{"formula": "ScVSi4", "sg": "C2/m", "xc": "ML-r²SCAN", "reflectance (dip in reflectance) [%]": 47.7}
{"formula": "NaIrCl6", "sg": "C2", "xc": "ML-r²SCAN+rVV10", "Debye temperature of the mean phonon frequency [K]": 344}
{"formula": "La4Y2Ge3Rh3C3", "sg": "P3m1", "xc": "ML-r²SCAN", "absorption of a small sphere in water (700 to 1350 nm) [μm²/μm³]": 5.85}
{"formula": "Cd16Zn16OTe31", "sg": "Cmm2", "xc": "ML-r²SCAN", "vibrational free energy (200 K) [meV/atom]": -16.0}
{"formula": "Ti4ZnGa3Ni3Mo26", "sg": "P-4m2", "xc": "ML-r²SCAN", "largest atomic moment [μB]": 0.56}
{"formula": "TlF3 (thallic fluoride)", "sg": "P-3c1", "xc": "ML-r²SCAN shifted to the HSE06 gap", "birefringence at long wavelengths": 0.030}
{"formula": "Al5W11", "sg": "P4/mmm", "xc": "ML-r²SCAN", "colour CIELAB (L*)": 78.5}
{"formula": "SnGe2TeSe2", "sg": "Cmc2_1", "xc": "ML-r²SCAN+rVV10 and r²SCAN", "strongest infrared line's intensity [km/mol]": 387}